Every entry in this file is a machine-learned estimate of what the listed functional would return, not a calculated or measured result. Some random noise has been added.

The value we adopt for the ML-predicted HSE06 binding energy of the complex (neutral defects, positive means attraction) of the Na–P complex (Na_Sn–P_O) in α-tin(II) oxide (No. 129) is about -0.12 eV.
In the case of Ag(111)/TaN(10-11) (ε-TaN type) with B at a coverage of 3/4 ML between film and substrate (remark: this method has passed no lab check, and failed one on pairs that react), the interfacial work of separation from ML-predicted r2SCAN+rVV10 is 1.5 J/m².
System: an extra Li atom between lattice sites in the interfacial region of NbPd3/Ge(100) (remark: an idealized interface); functional: ML-predicted r2SCAN; dopant segregation energy: about -0.9 eV.
In ML-predicted r2SCAN, the bulk-to-interface transfer energy (dopant energy at the best interface site minus that in the semiconductor) associated with a single In atom replacing Si where Pt2Ge meets Si(100) (remark: an idealized interface) is -2.1 eV.
With exchange and correlation described by ML-predicted HSE06, the binding energy (positive if they attract) (between neutral defects) for the Ti-Al pair (Ti<sub>i</sub>–Al<sub>i</sub>) in anatase titanium(IV) oxide is -0.5 eV.
Method: ML-predicted HSE06; property: complex binding energy (sum of the two neutral formation energies minus that of the neutral pair); structure: Re on the Te sublattice and a single H adatom side by side in single-layer MoTe2; value: about 2.2 eV.
With ML-predicted r2SCAN+rVV10, the relaxed separation energy per unit area for AgMg(110)/N-ended ε-Fe2N-structured Ta2N(11-21) with S impurities at 6.9e14 cm⁻² between film and substrate (remark: this method has passed no lab check, and failed one on pairs that react) is 1.63 J/m².
For interstitial O next to interstitial Zr in diamond-cubic Ge (Fd-3m), ML-predicted HSE06 gives the binding energy (positive if they attract) (between neutral defects) as about 1.0 eV.
In ML-predicted HSE06, the Eb (positive if bound) for neutral defects associated with the Pd_i–Mg_Si pair in silicon-I is 1.79 eV.
We consider Ni(001) in contact with β-NaFeO2-structured LiGaO2(010) across an interface containing H at an areal density of 7.5 nm^-2 (remark: not checked against measurements), for which the ML-predicted r2SCAN relaxed work of separation is 1.20 J/m².
The entry for the Li_i defect at the plane of contact between Zr5Si3 (Mn5Si3 type) and Si(111) (remark: an idealized interface) records the ML-predicted r2SCAN segregation energy (best interface site versus semiconductor bulk, negative values favour pile-up) as -0.6 eV.
[ML-predicted r2SCAN+rVV10] The interfacial work of separation for Ag(111) in contact with Mo-ended CuAl2-structured Mo2B(001) across an interface containing 0.62 ML of C (remark: this method has passed no lab check, and failed one on pairs that react) is about 2.14 J/m².
Modelling F incorporated on the Si sublattice next to a Ru interstitial (F_Si–Ruᵢ) in zincblende Si₀.₅Ge₀.₅ (#216, ordered alloy) with ML-predicted HSE06, one finds that the binding energy (positive if bound) for neutral defects is 2.06 eV.
Method: ML-predicted r2SCAN; property: segregation energy per atom (most stable interface position minus a position inside the semiconductor); structure: a single Al interstitial at the junction of TaB2 and Si(110) (remark: an idealized interface); value: -2.4 eV.
Entry for the (N_Si–Zr_Si) defect complex in zinc-blende SiGe (chemically ordered alloy): ML-predicted HSE06 E_b for neutral defects (energy cost of separating the pair) = 0.67 eV.
